Estimates for ideal, clean interfaces

Q: What does estimated r²SCAN+rVV10 give for hexagonal Ti(0001) grown on B32 LiGa(111)?
A: The work of separation is 2.2 J m-2.

Q: What does estimated r²SCAN+rVV10 give for orthorhombic CuTe(001) grown on cubic Co₂MnGa(100)?
A: The work of separation is 1.6 J m-2.

Q: What does estimated r²SCAN+rVV10 give for hexagonal GaN(10-10) grown on wurtz-stannite Cu₂MgSiSe₄(110)?
A: The work of separation is 0.7 J m-2.

Task: estimate the estimated r²SCAN+rVV10 result for Fm-3m NbC(100) on P63/mmc NiSb(10-10).
Answer: work of separation 0.9 J m-2

Task: estimate the estimated r²SCAN+rVV10 result for bct In(101) grown on hexagonal PbI₂(0001) [4H polytype] (remark: this method failed a lab check: work of separation).
Answer: work of separation 0.3 J m-2

Q: What does estimated r²SCAN+rVV10 give for P42/mnm V8N(100) on P6/mmm YCu5(0001)?
A: The work of separation is 3.8 J m-2.

Task: estimate the estimated r²SCAN+rVV10 result for CsCl-type VTc(100) grown on hexagonal Ru(10-11).
Answer: work of separation 5.9 J m-2

Task: estimate the estimated r²SCAN+rVV10 result for cubic LaPt₂(111) grown on L12 ScRh₃(111).
Answer: work of separation 3.8 J m-2

Task: estimate the estimated r²SCAN+rVV10 result for monoclinic Cu₆Sn₅(100) grown on cubic BeSe(110) (remark: this method failed a lab check: work of separation).
Answer: work of separation 0.7 J m-2

Task: estimate the estimated r²SCAN+rVV10 result for hexagonal MoN(10-11) grown on face-centered cubic Al(111).
Answer: work of separation 2.7 J m-2

Q: What does estimated r²SCAN+rVV10 give for Pnma HfSi(110) on Fm-3m Pt(110)?
A: The work of separation is 5.2 J m-2.

Task: estimate the estimated r²SCAN+rVV10 result for P63/mcm Ti5Si3(0001) on P63/mmc SrAgP(0001) (remark: this method failed a lab check: work of separation).
Answer: work of separation 2.5 J m-2

Q: What does estimated r²SCAN+rVV10 give for Pm-3m YPt3(110) on Im-3m W(110)?
A: The work of separation is 5.1 J m-2.

Q: What does estimated r²SCAN+rVV10 give for hexagonal WC(10-10) grown on tetragonal TaO₂(110)?
A: The work of separation is 2.6 J m-2.

Q: What does estimated r²SCAN+rVV10 give for Pm-3m NbRh3(110) on I4/mcm Co2B(101)?
A: The work of separation is 4.8 J m-2.

Q: What does estimated r²SCAN+rVV10 give for tetragonal Ta₂Ni(110) grown on hexagonal MoP(10-10)?
A: The work of separation is 4.5 J m-2.

Q: What does estimated r²SCAN+rVV10 give for Cu3Au-type NbIr₃(111) grown on W5Si3-type V₅Si₃(110)?
A: The work of separation is 5.4 J m-2.

Q: What does estimated r²SCAN+rVV10 give for R32 Ni3Se2(10-11) on P-6m2 TaN(10-11)?
A: The work of separation is 3 J m-2.

Q: What does estimated r²SCAN+rVV10 give for cubic LaSn₃(110) grown on monoclinic ZrTe₃(001)?
A: The work of separation is 0.9 J m-2.

Task: estimate the estimated r²SCAN+rVV10 result for Fm-3m VH2(111) on F-43m BN(100) (remark: this method failed a lab check: work of separation).
Answer: work of separation 2.4 J m-2

Q: What does estimated r²SCAN+rVV10 give for trigonal Ge₂Sb₂Te₅(0001) grown on cubic Rb₂Se(111)?
A: The work of separation is 0.2 J m-2.

Task: estimate the estimated r²SCAN+rVV10 result for cubic NbO(100) grown on cubic PdCu₃(100).
Answer: work of separation 3.5 J m-2

Q: What does estimated r²SCAN+rVV10 give for cubic TaIr₃(100) grown on tetragonal BaTiO₃(100) (remark: this method failed a lab check: work of separation)?
A: The work of separation is 3.8 J m-2.

Q: What does estimated r²SCAN+rVV10 give for hexagonal WC(10-10) grown on orthorhombic Ag₂BaSnSe₄(010) (remark: this method failed a lab check: work of separation)?
A: The work of separation is 0.9 J m-2.

Q: What does estimated r²SCAN+rVV10 give for Sn(100) bonded to Y-terminated YB₂(0001) (aluminium diboride type) (remark: this method has passed no lab check, and failed one on pairs that react)?
A: The work of separation is 2.3 J m-2.

Q: What does estimated r²SCAN+rVV10 give for Mo(110) bonded to BaO-terminated BaZrO₃(001) (cubic perovskite type) (remark: this method failed a lab check: a work of adhesion's change between two substrates)?
A: The work of separation is 0.9 J m-2.

Task: estimate the estimated r²SCAN+rVV10 result for I4/mcm BaTe2(112) on Cmc21 Sr2Nb2O7(010).
Answer: work of separation 0.6 J m-2

Q: What does estimated r²SCAN+rVV10 give for CsCl-type TiRe(110) grown on anosovite-type Ta₃N₅(001) (remark: this method failed a lab check: work of separation)?
A: The work of separation is 3.5 J m-2.

Q: What does estimated r²SCAN+rVV10 give for tetragonal Hf₃Si₂(110) grown on face-centered cubic Al(111)?
A: The work of separation is 3.5 J m-2.

Task: estimate the estimated r²SCAN+rVV10 result for cubic Nb₃Pt(110) grown on hexagonal GaN(11-20) (remark: this method failed a lab check: work of separation).
Answer: work of separation 3.1 J m-2

Task: estimate the estimated r²SCAN+rVV10 result for TiAl(101) bonded to NaF(110) (rock salt type) (remark: this method failed a lab check: a work of adhesion's change between two substrates).
Answer: work of separation 0.8 J m-2

Task: estimate the estimated r²SCAN+rVV10 result for orthorhombic Ag₂SiO₃(011) grown on cubic GaN(110).
Answer: work of separation 1.9 J m-2